Estimates for ideal, clean interfaces

{"compound": "Mo₂C(111)/Ag₂F(011̄1) junction", "method": "ML-r²SCAN+rVV10", "work of separation [J m⁻²]": 2.67}